Estimates from a network trained on simulations for real and hypothetical materials (not first-principles results):

[ML-r²SCAN] Ag₅Ni₄Zn in P4/mmm: smallest intraband plasma frequency = 4.8 eV
[ML-r2SCAN+rVV10] FeLa₅Pt in Cmcm: smallest intraband plasma frequency = 1.7 eV
[ML-r²SCAN] Co₇Ni₅P₄ in P-4b2: smallest intraband plasma frequency = 2.2 eV
[ML-r²SCAN] Co₄GaMn₃SmTi₆ in P4/mmm: smallest intraband plasma frequency = 1.3 eV
[ML-r²SCAN] Y3ZnGa2 in P4/mmm: smallest intraband plasma frequency = 2.9 eV
[ML-r²SCAN] Y2Ir4CuGe3 in P-4m2: smallest intraband plasma frequency = 2.6 eV
[ML-r²SCAN] MnRu₁₄Ti in P4/mmm: smallest intraband plasma frequency = 3.8 eV
[ML-r2SCAN+rVV10] MnTe2 in P-3m1: smallest intraband plasma frequency = 3.7 eV